# Learned estimates of DFT results (not simulated directly)

ML-r2SCAN with HSE06's shift gives amorphous Si62Al30B8 oxide (remark: a learned potential made the glass; this method failed a lab check) a refractive index (633 nm) of 1.502.